Learned estimates of DFT results for real and hypothetical materials

ML-r2SCAN+rVV10 run on CsNa5Ga11SnSb15 (space group P1) finished: predicted band gap = 0.31 eV